Predictions of a model fitted to DFT for possibly hypothetical materials:

We ran ML-r²SCAN on Sr3Au4Al2 [C2/m, monoclinic] and found that its E_f is -0.7 eV per atom.
When CsRbCdSnTe4 [I222, orthorhombic] is calculated with ML-HSE06, the predicted bandgap energy is 1.7 eV.
We ran ML-r²SCAN on amorphous Ti54Ta34Ni12 (remark: a learned potential made the glass) and found that its E_form is 0.0 eV per atom.
When ScTi8Re2B21 [P4/mmm, tetragonal] is calculated with ML-r²SCAN, the shear modulus G is 241 GPa.
When BaPtSi [P2_13, cubic] is calculated with ML-r²SCAN, the ρ(300 K) is 34 uOhm cm.
When K2Co(SO4)2·4H2O [P21/c] is calculated with ML-r²SCAN, the mh* is 26 m₀.
We ran ML-r²SCAN on the (100) surface of La5Ti2Al8AsPd3 [I4/mcm] and found that its vacuum work function is 3.5 eV.
We ran ML-r2SCAN+rVV10 on 1L-SnS contacted by Rh(100) and found that its unrelaxed interfacial cleavage energy is 3.0 J/m^2.
When ZrSnW2N6 [P2_1/c, monoclinic] is calculated with ML-r²SCAN, the E_f is -0.6 eV per atom.
We ran ML-HSE06 on SrAl2(P2O7)2 [P-1, triclinic] and found that its high-frequency relative permittivity is 2.5.
When MoP2O8 [P2_12_12, orthorhombic] is calculated with ML-r²SCAN, the r2SCAN electronic dielectric constant is 3.0.
When FeIF [Pnma, orthorhombic] is calculated with ML-r2SCAN+rVV10, the incompressibility is 32 GPa.
We ran ML-r2SCANh on Si16BC14N [Pmm2, orthorhombic] and found that its predicted bandgap energy is 1.7 eV.
We ran ML-HSE06 on the (0001) surface of La3MoO6(BO3) [P63] (from the bulk band edges) and found that its ionization potential is 7.1 eV.
We ran ML-r²SCAN on the AlGaSb2(110)–CaSi interface and found that its interfacial energy σ is -0.2 J/m^2.
When amorphous Ta36Al33Si31 oxide is calculated with ML-HSE06 (remark: a learned potential made the glass), the predicted band gap including tail states is 4.9 eV.
When an amorphous SiO2/HfO2 stack with an oxide layer whose cations are 50% gallium and 50% indium is calculated with ML-r²SCAN (remark: a learned potential made the glass; this method failed a lab check; the HfO2 is largely crystalline), the threshold voltage shift ΔVth is -0.04 V.
We ran ML-r²SCAN on the (0001) surface of Gd2Cu2Ni3O [R-3] and found that its vacuum work function is 3.4 eV.
We ran ML-r²SCAN on the (0 0 1) Hf2SnAl3 surface [P2_1/m, monoclinic] and found that its vacuum work function is 4.3 eV.
We ran ML-r2SCAN+rVV10 on tetragonal MgF2(100)/cubic Ge(110) (remark: this method failed a lab check) and found that its work of separation W_sep is 0.4 J/m^2.
We ran ML-HSE06 on amorphous Te55Ti45 oxide (remark: a learned potential made the glass) and found that its predicted band gap including tail states is 3.4 eV.
When In2GeSe [I-42d, tetragonal] is calculated with ML-r²SCAN, the static εr is 18.
When Mg2CoPd3 [Cmmm] is calculated with ML-r²SCAN, the predicted bandgap energy is 0.0 eV.
We ran ML-r2SCAN+rVV10 with HSE06 band edges on the cubic LaTe(100)/rhombohedral NiTiO3(0001) interface (remark: this method failed a lab check) and found that its electron Schottky barrier is 0.8 eV.